ML estimates for possibly hypothetical materials.

Task: estimate the ML-DFT (r2SCAN) result for Nb<sub>3</sub>C<sub>3</sub>Sb in R3m, no. 160.
Answer: B<sub>0</sub> 194 GPa

Task: estimate the ML-DFT (r2SCAN) result for Sc<sub>3</sub>Pt<sub>2</sub>Rh<sub>3</sub> in P-62m, no. 189.
Answer: B<sub>0</sub> 165 GPa

Q: What does ML-DFT (r2SCAN) give for PdZnAl<sub>3</sub> in P3m1, no. 156?
A: The B<sub>0</sub> is 111 GPa.

Q: What does ML-DFT (r2SCAN) give for ThAlSi in Imma, no. 74?
A: The B<sub>0</sub> is 103 GPa.